Estimated by a model fitted to DFT

- ZnTe [F-43m], Sn_Zn–V_Zn pair [0], zinc-blende: ML-estimated r2SCAN activation energy for migration 1.5 eV
- 3C-SiC, interstitial W atom [+2]: surrogate r2SCAN activation energy for migration 1.99 eV
- GeO2 [P3121], Y migration by the interstitial mechanism, α-quartz, charge +3: ML-estimated HSE06 activation energy for migration 0.56 eV
- β-Ga2O3, Fe_int carrying total charge 0: surrogate r2SCAN migration barrier 0.15 eV
- zinc-blende ZnSe, Zn-site Si with an adjacent Zn vacancy, q = 0: ML-predicted HSE06 kinetic barrier to long-range diffusion 2 eV
- anatase titanium dioxide, interstitial vanadium diffusion, q=+2: ML-predicted r²SCAN migration barrier 1.17 eV
- polar orthorhombic HfO2, interstitially diffusing Pd, q = +2: surrogate HSE06 activation energy for migration 2.34 eV
- germanium, 0 state of the Ni_Ge-V_Ge pair: ML-estimated HSE06 migration barrier 1.03 eV